Learned estimates of DFT results for materials that may not exist (not calculations).

PtTe/1L PtTe2 contact; ML-r2SCAN+rVV10 with HSE06 band edges (remark: this method failed a lab check); n-type barrier height 0.8 eV
NbC(100)/1L ZrSe2 contact; ML-r2SCAN+rVV10 with HSE06 band edges (remark: this method failed a lab check); n-type barrier height 0.2 eV
Nb(110)/1L Sb2Te3 contact; ML-r2SCAN+rVV10 with HSE06 band edges (remark: this method failed a lab check); n-type barrier height -0.2 eV
Ag(100)/1L Bi2Te3 contact; ML-r2SCAN+rVV10 with HSE06 band edges (remark: this method failed a lab check); n-type barrier height -0.8 eV
ZrSiSe/1L GaSe contact; ML-r2SCAN+rVV10 with HSE06 band edges (remark: this method failed a lab check); n-type barrier height 1.6 eV
Co(10-10)/1L ZrS2 contact; ML-r2SCAN+rVV10 with HSE06 band edges (remark: this method failed a lab check); n-type barrier height 0.5 eV
TiN(100)/1L PtSe2 contact; ML-r2SCAN+rVV10 with HSE06 band edges (remark: this method failed a lab check); n-type barrier height 0.5 eV
WSi2(110)/1L GaS contact; ML-r2SCAN+rVV10 with HSE06 band edges (remark: this method failed a lab check); n-type barrier height 0.6 eV
monolayer PtTe2 on TaSe2; ML-r2SCAN+rVV10 with HSE06 band edges (remark: this method failed a lab check); n-type barrier height 1.0 eV
IrO2(110)/1L PtS2 contact; ML-r2SCAN+rVV10 with HSE06 band edges (remark: this method failed a lab check); n-type barrier height 1.4 eV
TiTe2/1L SnO contact; ML-r2SCAN+rVV10 with HSE06 band edges (remark: this method failed a lab check); n-type barrier height 2.7 eV
Ga(010)/1L BiOI contact; ML-r2SCAN+rVV10 with HSE06 band edges (remark: this method failed a lab check); n-type barrier height -0.4 eV
TaN(100)/1L InSe contact; ML-r2SCAN+rVV10 with HSE06 band edges (remark: this method failed a lab check); n-type barrier height 0.6 eV
Ru(11-20)/1L Bi2Se3 contact; ML-r2SCAN+rVV10 with HSE06 band edges (remark: this method failed a lab check); n-type barrier height -0.4 eV
IrTe2/1L WSe2 contact; ML-r2SCAN+rVV10 with HSE06 band edges (remark: this method failed a lab check); n-type barrier height 1.2 eV
Ru(0001)/1L h-BN contact; ML-r2SCAN+rVV10 with HSE06 band edges (remark: this method failed a lab check); n-type barrier height 2.9 eV